crystal  symmetry  system  method  work function Φ [eV]
cesium scandium niobium sulfide (CsScNb$_2$S$_6$)  P6$_3$/mcm  (0001) face  ML-r2SCAN  2.05
MgCuAu2  Fm-3m  (100) surface  ML-LDA  4.75
CaNi2Al  Pmma  (001) surface  ML-r2SCAN+rVV10  3.14
orthorhombic Cr$_7$C$_3$  -  (013) face  ML-r2SCAN  4.20